At the ML-r²SCAN level, GaGeN₃Zn (space group #33) shows an electron effective mass of 0.200 m0.
At the ML-HSE06 level, zinc incorporated on the germanium sublattice in CaGeMn₂N₄ (space group #14) (remark: further charges may be stable) shows an ε(0/-) − Ev of 0.43 eV.
At the ML-r²SCAN level, the (001) surface of Ir3Au4In (space group I4/mmm) shows a work function of 4.72 eV.
At the ML-r²SCAN level, YCs2InO4 (space group P-3m1) (remark: without LO-TO splitting) shows a highest phonon wavenumber at q = 0 (without LO–TO splitting) of 535 cm^-1.
At the ML-r²SCAN+rVV10 with HSE06 band edges level, Fm-3m Au(110) on P-421m BaTe3(100) (remark: this method failed a lab check) shows a barrier height ΦBn of 0.55 eV.
At the ML-PBEsol level, CaCu₂Mg₃Rh₂ (space group #83) shows a shear modulus G of 35.6 GPa.
At the ML-PBEsol level, Ge₂Mn₂Ni (space group #51) shows a bulk modulus of 171 GPa.
At the ML model of a dielectric-dependent hybrid + spin-orbit coupling level, the KₓNa₁₋ₓTaO₃ (x = 0.5)/Y₀.₅Bi₀.₅Sc₀.₂₅In₀.₇₅O₃ heterojunction on SrHfO₃(001) (remark: this method failed a lab check) shows a valence band discontinuity ΔEv (positive if higher in the first layer) of -0.64 eV.